# Neural-network predictions for possibly hypothetical materials (not first-principles results)

We ran ML-DFT (r2SCAN) on Co2 Ir6 Ni1 Sr3 (R3̄m, no. 166) and found that its resistivity times mean free path along worst axis is 31 ×10⁻¹⁶ Ω m².